a-As0.27Sb0.5S0.23 was studied in ML-r2SCAN with HSE06's shift (remark: a learned potential made the glass; this method failed a lab check), where its predicted Tauc gap equals 0.40 eV.